## Al4SnSe7 (space group Pmn21)
ML-HSE results
predicted VBM–CBM gap: 3.20 eV

## NaSiAg3Se2S2 (space group P-1)
ML-HSE results
predicted VBM–CBM gap: 1.80 eV

## Ti2Al6RuO15 (space group P-1)
ML-HSE results
predicted VBM–CBM gap: 2.15 eV

## ZrGeO$_{2}$F$_{4}$ (space group Cmc2$_{1}$, orthorhombic)
ML-QSGW results
predicted VBM–CBM gap: 9.80 eV

## Y6CrSi2S14 (space group P1)
ML-G0W0 with spin-orbit coupling results
predicted VBM–CBM gap: 1.72 eV

## TiV10O27 (space group P1)
ML-HSE results
predicted VBM–CBM gap: 2.73 eV

## FrLiMnRuS$_{4}$ (space group P-1, triclinic)
ML-HSE results
predicted VBM–CBM gap: 1.19 eV

## Cs$_{9}$Zr$_{3}$Sn$_{4}$Te$_{2}$Se$_{3}$I$_{19}$ (space group P-1, triclinic)
ML-HSE results
predicted VBM–CBM gap: 1.76 eV

## TiZn8Si7Sb16 (space group I-4)
ML-HSEsol results
predicted VBM–CBM gap: 0.98 eV

## CuCdSeI (space group Pmmn, orthorhombic)
ML-HSE06+D3 results
predicted VBM–CBM gap: 1.88 eV

## Zn$_{8}$Ti$_{7}$TcN$_{16}$ (space group P1, triclinic)
ML-GW (G0W0 from r2SCAN) results
predicted VBM–CBM gap: 1.39 eV

## Ba$_{2}$OSe (space group Pnma, orthorhombic)
ML-HSE results
predicted VBM–CBM gap: 3.06 eV

## KSnPO$_{4}$ (space group P2$_{1}$, monoclinic)
ML-GW (G0W0 from r2SCAN) results
predicted VBM–CBM gap: 6.03 eV

## Sr$_{2}$RuH$_{6}$ (space group Fm-3m, cubic)
ML-HSE results
predicted VBM–CBM gap: 3.80 eV

## Rb$_{6}$ZnTe$_{4}$ (space group P6$_{3}$mc, hexagonal)
ML-DD-RSH-CAM with spin-orbit coupling results
predicted VBM–CBM gap: 3.11 eV

## SrCaO$_{2}$ (space group I-42d, tetragonal)
ML-HSE results
predicted VBM–CBM gap: 4.29 eV